Q: What does ML-r2SCAN+rVV10 with HSE06 band edges give for CaF2(110) covered by Na2S(110)?
A: The valence band offset (Na2S relative to CaF2) is 4.29 eV.

Task: estimate the ML-r2SCAN+rVV10 with HSE06 band edges result for Fm-3m SrO(100) on 4H SiC(11-20).
Answer: valence band offset (SrO relative to SiC) -2.91 eV

Q: What does ML-r2SCAN+rVV10 with HSE06 band edges give for rhombohedral LaAlO3(01-12) covered by KErS2(0001) (remark: 4f levels left out)?
A: The valence band offset (KErS2 relative to LaAlO3) is 1.34 eV.

Task: estimate the ML-r2SCAN+rVV10 with HSE06 band edges result for ScNbO4(110) covered by Cu2CdSiTe4(110).
Answer: valence band offset (Cu2CdSiTe4 relative to ScNbO4) 3.61 eV

Task: estimate the ML-r2SCAN+rVV10 with HSE06 band edges result for VFeSb(110) covered by CsN3(101).
Answer: valence band offset (CsN3 relative to VFeSb) -2.79 eV

Q: What does ML-r2SCAN+rVV10 with HSE06 band edges give for KLaO2(0001) covered by Tb2O2Te(103) (remark: 4f levels left out)?
A: The valence band offset (Tb2O2Te relative to KLaO2) is -0.96 eV.

Task: estimate the ML-r2SCAN+rVV10 with HSE06 band edges result for Pnma ScAlO3(001) on Cmcm Sr2Ta2O7(010), fit 2.
Answer: valence band offset (ScAlO3 relative to Sr2Ta2O7) 0.86 eV

Task: estimate the ML-r2SCAN+rVV10 with HSE06 band edges result for cubic CuI(110) covered by SrSb2O6(11-20).
Answer: valence band offset (SrSb2O6 relative to CuI) -3.38 eV

Task: estimate the ML-r2SCAN+rVV10 with HSE06 band edges result for CaPtF6(01-12) covered by AlGaAs2(112) [zincblende (110)].
Answer: valence band offset (AlGaAs2 relative to CaPtF6) 3.58 eV

Q: What does ML-r2SCAN+rVV10 with HSE06 band edges give for SrS2(100) covered by rhombohedral Ga2O3(01-12)?
A: The valence band offset (Ga2O3 relative to SrS2) is -3.36 eV.

Task: estimate the ML-r2SCAN+rVV10 with HSE06 band edges result for cubic GaN(110) covered by CaB2O4(101).
Answer: valence band offset (CaB2O4 relative to GaN) -1.94 eV

Q: What does ML-r2SCAN+rVV10 with HSE06 band edges give for Ge(100) covered by KCuO2(010)?
A: The valence band offset (KCuO2 relative to Ge) is -1.76 eV.

Task: estimate the ML-r2SCAN+rVV10 with HSE06 band edges result for Ba2MgWO6(110) covered by Li2S(110).
Answer: valence band offset (Li2S relative to Ba2MgWO6) 1.52 eV

Q: What does ML-r2SCAN+rVV10 with HSE06 band edges give for CaTiO3(001) covered by NaCl(110), lattice match 2?
A: The valence band offset (NaCl relative to CaTiO3) is -0.99 eV.

Task: estimate the ML-r2SCAN+rVV10 with HSE06 band edges result for F-43m InSb(110) on P4/nmm AcOBr(001).
Answer: valence band offset (InSb relative to AcOBr) 2.97 eV

Task: estimate the ML-r2SCAN+rVV10 with HSE06 band edges result for rhombohedral Al2O3(01-12) covered by SrAs(10-10), lattice match 3.
Answer: valence band offset (SrAs relative to Al2O3) 4.31 eV